The numbers that follow are not calculations or measurements: all are machine-learned estimates of what the specified method would give. Some random noise has been added.

The relaxed work of separation (impurity left on the energetically preferred surface) for an interface holding 7.2 N atoms per square nanometre between Cu(111) and spinel-type MgGa2O4(001) (remark: this method failed a lab check: a work of adhesion's change between two substrates), according to ML-r2SCAN+rVV10, is 0.6 J/m2.
Density functional theory with ML-r2SCAN puts the segregation energy per dopant atom for a single vanadium interstitial at the plane of contact between Ir and Si(110) (remark: an idealized interface) at -2.0 eV.
Property: dopant segregation energy; system: Zn occupying one Ge site sitting between the C49-TiSi2 (C49) film and the Ge(111) surface (remark: an idealized interface); ML-r2SCAN value: about -0.57 eV.
Modelling C at an interstitial site and Sb on a host lattice site side by side in silicon with ML-HSE06, one finds that the binding energy (cost of moving the two defects far apart, all species neutral) is 0.81 eV.
The ML-r2SCAN functional places the best-site segregation energy (interface minus semiconductor interior) for a single N interstitial at the Si(001) face beneath a layer of amorphous In0.8Nb0.2O1.7 (remark: an idealized interface; a learned potential made the glass) at -1.8 eV.
